Estimates, from a fitted model

Columns: ML-estimated Debye characteristic temperature [kelvin]; ML-estimated heat of formation [eV per atom]
LaGa2Pt3 | 292 -0.9
P0.1Zr0.9As1.58Se0.39 | 338 -1.0
NbCo2In2 | 310 -0.12
Ba0.92Sr0.08Pb3 (#166) | 130 -0.47
Zr0.92Br0.08V2 | 252 -0.12
CeBePb | 233 -0.45
CeCu2Si1.1Ge0.9 | 332 -0.58
LuPt2Pb | 194 -0.9
HfAu0.4Al1.6 | 342 -0.56
ScSiRh | 429 -1.1
TaMn4Al8 | 494 -0.30
Tm6EuGa2S13 | 271 -2.0
SbAsPd | 278 -0.38
LuSn6Ir6 (#191) | 276 -0.43
Sr3Rh4Ge4 | 252 -0.76
Ba0.5Rb0.5Pb3 | 114 -0.34
AuCuNiYPt | 244 -0.54
KRu2O6 | 320 -1.2
LiNi | 395 -0.05
LaGe2 | 245 -0.71
Mn2.86Fe0.14Sn | 301 -0.06
Re0.62Mo0.38 | 375 0.01
K3Fe2SbO6 | 385 -1.8
LuFe3B2 | 458 -0.41
GdFe0.29Pd2.71 | 253 -0.75
Sc5CuSb3 | 319 -0.9
CaMn2 | 328 0.02
Sc6CrS2 | 378 -1.0
TaInSe2 | 167 -0.74
LuMgAg4 | 227 -0.23
TbCu4Ag | 273 -0.22
HoFe11Au | 363 -0.05